A machine-learned model estimated all of the following values to approximate the stated functional; they are not calculations or measurements. Some random noise has been added.

The surrogate HSE06 value of the neutral complex binding energy for a single Cl atom replacing N paired with the B_Al substitutional defect at nearest-neighbour distance in AlN is 2.69 eV.
With exchange and correlation described by surrogate r2SCAN, the best-site segregation energy for one Mg atom in place of a host Si atom at the plane of contact between LaNi3 and Si(111) (remark: an idealized interface) is about -3.6 eV.
In the surrogate r2SCAN description of the Ru(0001)/Ti-ended tetragonal perovskite-type PbTiO3(100) stack with Cl at an areal density of 11.5 nm^-2 between the layers (remark: not checked against measurements), the relaxed adhesion energy (work per area to split the interface, minimized over which surface keeps the impurity) is 0.2 J/m2.
Question: For interstitial Ru at the junction of ScSi and Si(111) (remark: an idealized interface), what is the segregation energy per dopant atom in surrogate r2SCAN? Answer: -1.93 eV.
Checked the surrogate HSE06 pairwise binding energy for a complex of a substitutional Pt atom and the As_Ge substitutional defect at nearest-neighbour separation in Ge (remark: all defects neutral) and got 1.19 eV.
For Be occupying one Si site as a nearest neighbour of a single Mn interstitial in SiGe (remark: all defects neutral), the pair binding energy at the surrogate HSE06 level of theory is 2.3 eV.
If surrogate HSE06 is used for a monovacancy with two Zn and two Mg substituted in its first shell in silicon, the resulting total association energy (energy released when the vacancy and all dopants come together, all species neutral) is 6.6 eV.
Within the surrogate r2SCAN+rVV10 approximation, the relaxed work of separation (impurity left on the energetically preferred surface) for an interface holding Cl at an areal density of 8.2 nm^-2 between TiN(001) and Ti-ended Ti3AlC2(0001) (312 MAX structure) (remark: this method has passed no lab check, and failed one on pairs that react) takes the value about 0.56 J/m².
